ML-r2SCAN+U predicts that a neutral O vacancy in Mg2VO4 (I4/mmm) (O-rich) has an energy of formation of 4.3 eV.

ML-r2SCAN gives triclinic Hf2GeO6 (No. 1) an effective mass of holes of 4 mₑ.